LaSc2Mg3Pt3 (space group Amm2) / ML-r2SCAN meta-GGA / N(E_F) with SOC: 0.74 per eV per atom